Estimated by a model fitted to DFT

compound  symmetry  case  functional  remark  result
MgO  -  C(O)-Li(i) pair  ML-predicted hybrid DFT (HSE06)  shallow levels aren't counted  (+5/+3) charge transition level below the CBM 5.22 eV
hexagonal La2O3  P-3m1  Ba on La's site next to interstitial Li  ML-estimated hybrid DFT (HSE06)  shallow levels aren't counted  (+1/0) charge transition level above the VBM 0.58 eV
AlN  -  As(N)-Mn(Al) pair  ML-estimated hybrid DFT (HSE06)  -  binding energy Eb (As(N)^{×} + Mn(Al)^{•} ⇌ (As(N)–Mn(Al))^{•}, > 0 is attractive) 1.36 eV
monoclinic HfO2  P21/c, no. 14  Ba(Hf)-C(i) pair  surrogate hybrid DFT (HSE06)  -  binding energy Eb (Ba(Hf)′′ + C(i)^{•} ⇌ (Ba(Hf)–C(i))′, > 0 is attractive) 1.31 eV
InGaZnO4  P2/m, no. 10  Ge(In)-Mn(Zn) pair, an ordered alloy  ML-hybrid DFT (HSE06)  shallow levels aren't counted  (+2/+1) charge transition level above the VBM 0.9 eV
zircon-type HfSiO4  I41/amd, no. 141  Va(O)-mediated As(O) diffusion, q=-1  ML-estimated DFT (r2SCAN)  -  migration barrier 3.98 eV
3C-SiC  -  P(Si)-Se(Si) pair  surrogate hybrid DFT (HSE06)  -  binding energy Eb (neutral pair from neutral constituents, > 0 is attractive) 0.08 eV
rhombohedral LaAlO3  R-3c  Li on La's site next to Nb on La's site  ML-predicted hybrid DFT (HSE06)  shallow levels aren't counted  donor ionization energy (+1/0) 4.84 eV